Values estimated by a neural network for possibly hypothetical materials (not calculations).

With ML-HSE06+D3, we obtain for Bi4MnS7 (space group P-3m1) an estimated VBM–CBM gap of 1.3 eV. Calculations on KSbOSe (space group Cc) with ML-GW (G0W0@r2SCAN) yield an estimated VBM–CBM gap of 3.2 eV. With ML-HSE06, we obtain for KGa2Se2 (space group P21/m) an estimated VBM–CBM gap of 1.6 eV. Calculations on Sr5Sb3H (space group P63/mcm) with ML-HSE06 yield an estimated VBM–CBM gap of 1.0 eV. With ML-HSE06, we obtain for La4SbN2P (space group P2/m) an estimated VBM–CBM gap of 0.0 eV. Calculations on Cu6TeW2Se10 (space group Cmme) with ML-HSE06 yield an estimated VBM–CBM gap of 1.2 eV. Calculations on NaScMnO4 (space group Pmc21) with ML-GW (G0W0@r2SCAN) yield an estimated VBM–CBM gap of 3.0 eV. With ML-HSE06, we obtain for Co4H7C4SN2 (space group Pc) an estimated VBM–CBM gap of 2.3 eV. Calculations on FrTiTe2 (space group C2/c) with ML-HSE06 yield an estimated VBM–CBM gap of 1.9 eV. Calculations on LiSc6Al3C7 (space group P1) with ML-HSE06 yield an estimated VBM–CBM gap of 0.6 eV. With ML-HSE06, we obtain for NiGe(WO4)2 (space group R-3m) an estimated VBM–CBM gap of 3.5 eV. With ML-HSE06+D3, we obtain for MgGa2Cu2Hg3Te8 (space group P1) an estimated VBM–CBM gap of 1.1 eV. Calculations on Th2PI2 (space group P-3m1) with ML-HSE06 yield an estimated VBM–CBM gap of 0.0 eV. Calculations on K2SiTeO6 (space group P-31c) with ML-HSE06 yield an estimated VBM–CBM gap of 5.2 eV. Calculations on AuInGeS3 (space group Cmcm) with ML-HSE06 yield an estimated VBM–CBM gap of 1.4 eV. With ML-HSE06, we obtain for Y2Be2ZrO7 (space group C2/c) an estimated VBM–CBM gap of 5.6 eV.